Approximate values: calculated results with some random noise added.

Applied to a bilayer with HfNI on top of SnS (remark: this method failed a lab check: barrier for holes), approximate r2SCAN+rVV10 with HSE06 band edges gives the hole barrier from the lower sheet into the upper as about 0.2 eV.
Within the approximate r2SCAN+rVV10 with HSE06 band edges approximation, the hole barrier from the lower sheet into the upper for In2Se3-oct on PtO2 (remark: this method failed a lab check: barrier for holes) takes the value -0.87 eV.
The entry for In2Se3-tet on GaS (remark: this method failed a lab check: barrier for holes) records the approximate r2SCAN+rVV10 with HSE06 band edges hole barrier from the lower sheet into the upper as about -1.4 eV.
Note that the approximate r2SCAN+rVV10 with HSE06 band edges hole barrier from the lower sheet into the upper for ZrNBr on In2Se3-oct (remark: this method failed a lab check: barrier for holes) is 0.6 eV.
We report the approximate r2SCAN+rVV10 with HSE06 band edges hole barrier from the lower sheet into the upper for a bilayer with PdS2 on top of ZrS2 (remark: this method failed a lab check: barrier for holes) as -0.7 eV.
In approximate r2SCAN+rVV10 with HSE06 band edges, the hole barrier from the lower sheet into the upper associated with a bilayer with HfSeS on top of PdSe2 (remark: this method failed a lab check: barrier for holes) is 0.32 eV.
In approximate r2SCAN+rVV10 with HSE06 band edges, the hole barrier from the lower sheet into the upper associated with a bilayer with MoTeSe on top of GaS (remark: this method failed a lab check: barrier for holes) is about -1.06 eV.
What does approximate r2SCAN+rVV10 with HSE06 band edges give for the hole barrier from the lower sheet into the upper of a bilayer with In2Se3-oct on top of GeBi2Te4 (remark: unreliable, as it has next to no gap; this method failed a lab check: barrier for holes)? about 0.94 eV.
System: a bilayer with CdI2 on top of MoS2 (remark: this method failed a lab check: barrier for holes); functional: approximate r2SCAN+rVV10 with HSE06 band edges; hole barrier from the lower sheet into the upper: 0.69 eV.
The approximate r2SCAN+rVV10 with HSE06 band edges data give the hole barrier from the lower sheet into the upper for a bilayer with GaSe on top of PbBi2Te4 (remark: this method failed a lab check: barrier for holes) as about 0.81 eV.
The approximate r2SCAN+rVV10 with HSE06 band edges functional places the hole barrier from the lower sheet into the upper for a bilayer with WS2 on top of Cu2WS4 (remark: this method failed a lab check: barrier for holes) at 0.00 eV.
Applied to CdCl2 on GaS (remark: this method failed a lab check: barrier for holes), approximate r2SCAN+rVV10 with HSE06 band edges gives the hole barrier from the lower sheet into the upper as 2.3 eV.
For a bilayer with GeS on top of MgPSe3 (remark: this method failed a lab check: barrier for holes), approximate r2SCAN+rVV10 with HSE06 band edges gives the hole barrier from the lower sheet into the upper as -1.17 eV.
Note that the approximate r2SCAN+rVV10 with HSE06 band edges hole barrier from the lower sheet into the upper for a bilayer with WTeSe on top of BiTeCl (remark: unreliable, as it has next to no gap; this method failed a lab check: barrier for holes) is about -1.0 eV.
The hole barrier from the lower sheet into the upper for a bilayer with Bi2Se3 on top of SnS (remark: unreliable, as it has next to no gap; this method failed a lab check: barrier for holes), according to approximate r2SCAN+rVV10 with HSE06 band edges, is 0.98 eV.
